Estimates for ideal, clean interfaces

hexagonal Ru(0001) with a hexagonal Pt2Si3(0001) overlayer was studied in ML-r2SCAN+rVV10, where its work of separation W_sep equals 3.72 J/m2.
tetragonal ZnSiAs2(100) with a cubic CoAl2O4(100) overlayer was studied in ML-r2SCAN+rVV10, where its work of separation W_sep equals 1.4 J/m2.
Within ML-r2SCAN+rVV10, orthorhombic CrB(111) with a β′-TaRu(110) overlayer is found to have a work of separation W_sep of 4.88 J/m2.
orthorhombic La3TaO7(001) with a β-Mg2Si(110) overlayer was studied in ML-r2SCAN+rVV10, where its work of separation W_sep equals 1.11 J/m2.